compound & space group & method & electron polaron mass [m₀] \\
\hline
trigonal Mg₃SnTi₂O₉ & No. 164 & ML-r²SCAN & 2.95 \\
rhombohedral ScLuO₃ & No. 148 & ML-r²SCAN & 4.7 \\
Ca3YPa6VSe22 & P-1 & ML-r²SCAN+rVV10 and r²SCAN & 3.44 \\
orthorhombic Ba₂CaAl₂As₄ & No. 22 & ML-r²SCAN+rVV10 and r²SCAN & 0.48 \\
rhombohedral CsLaSe₂ & No. 166 & ML-r²SCAN+rVV10 and r²SCAN & 0.87 \\
melilite-type La₂Be₂GeO₇ & - & ML-r²SCAN & 0.99 \\
rhombohedral YAl₃C₃ & No. 160 & ML-r²SCAN & 0.45 \\
monoclinic ScP₃O₉ & No. 9 & ML-r²SCAN & 11.5 \\
orthorhombic LiGaSiO₄ & No. 33 & ML-r²SCAN & 0.68 \\
cubic Hf₃SnO₈ & No. 215 & ML-r²SCAN & 1.33 \\
triclinic SrSi₂O₅ & No. 2 & ML-r²SCAN & 0.73 \\
In4SnS8 & R3m & ML-r²SCAN & 0.159 \\
tetragonal Cu₂BaSnS₄ & No. 121 & ML-r²SCAN & 0.236 \\
monoclinic BaYInO₄ & No. 14 & ML-r²SCAN & 0.58 \\
orthorhombic AgScTiO₄ & No. 74 & ML-r²SCAN & 2.24 \\
monoclinic RbSeH & No. 11 & ML-r²SCAN+rVV10 and r²SCAN & 0.59 \\
monoclinic Cs₈Bi₃SbO₁₀ & No. 12 & ML-r²SCAN & 4.2 \\
cubic TiAuGa & No. 216 & ML-r²SCAN & 0.67 \\
tetragonal BiPO₄ & No. 124 & ML-r²SCAN & 1.40 \\
orthorhombic K₂MgTe₂ & No. 36 & ML-r²SCAN+rVV10 and r²SCAN & 0.312 \\
cubic BaRhAgH₆ & No. 200 & ML-r²SCAN & 1.06 \\
monoclinic Na₁₆SbAs₇Au₈ & No. 15 & ML-r²SCAN & 0.346 \\
orthorhombic K₄Pr₄SiGe₃S₁₆ & No. 59 & ML-r²SCAN+rVV10 and r²SCAN & 2.05 \\
monoclinic Sr₄Ca₉Be₂As₇P₃ & No. 15 & ML-r²SCAN & 0.99 \\
tetragonal CaBi₂SiO₆ & No. 132 & ML-r²SCAN & 0.79 \\
triclinic C₁₈H₁₂O₆Si & No. 2 & ML-r²SCAN+rVV10 and r²SCAN & 6.9 \\
orthorhombic BaAg₂GeS₄ & No. 23 & ML-r²SCAN & 0.376 \\
trigonal Ba₄V₂O₉ & No. 165 & ML-r²SCAN & 13.0 \\
tetragonal Sc₂O₂(SeO₄) & No. 142 & ML-r²SCAN & 1.87 \\
tetragonal LaAg₂BiO₂S₂ & No. 99 & ML-r²SCAN & 0.342 \\
triclinic Ba₇Ca₃CuSb₃As₄ & No. 2 & ML-r²SCAN+rVV10 and r²SCAN & 0.96 \\
triclinic Ba₂AcGe₁₄P₂₁ & No. 1 & ML-r²SCAN & 0.48 \\